Calculated results with some random noise added

Calculations on a N–B defect pair (NAs–BGa) in GaAs (gallium arsenide) with approximate HSE (remark: B_Ga–N_As(-2) has rearranged away from the named sites) yield a pairing energy for (B_Ga-N_As)′′ from B_Ga^× + N_As^× + 2 e⁻ (energy released on pairing) of 0.57 eV.